Crystal & Space group & Method & Maximum longitudinal piezoelectric strain constant [pC/N] \\
\hline
tetragonal TaGaTiO6 & P4_2nm, #102 & ML-r2SCAN+U and HSE06 & 3 \\